According to ML-r²SCAN+rVV10, melt-quenched amorphous Se75Sr25 (remark: a learned potential made the glass) has a Young's modulus of 23.1 GPa. According to ML-r2SCAN, CdTb2S4 (Fd-3m, #227) has a mean lattice thermal conductivity with one isotope of each element at 300 K by the Boltzmann equation in r2SCAN of 5.5 W/(m K). According to ML-r2SCAN, Zn4Pd2Sr (P42/mnm, #136) has a plasma frequency of 5.56 eV. According to ML-HSE06, Sc3TlS5 (Pnma, #62) has an estimated band gap of 2.35 eV. According to ML-r²SCAN+rVV10, melt-quenched amorphous Al2O3-Ga2O3-SrO (molar ratio 55:28.4:16.5) (remark: a learned potential made the glass) has a density of 3.90 g/cm³. According to ML-r2SCAN, Mg-doped Ti at 450 K has a free energy of segregation to grain boundaries of -0.17 eV. According to ML-r2SCAN, SnLa4S2 (Cmcm, #63) has a bulk modulus of 62 GPa. According to ML-r²SCAN, quasi-harmonic to first order, Hf3Co3C (Fd-3m, #227) has a mean linear thermal expansion at 300 K by r2SCAN of 8.0 10⁻⁶/K.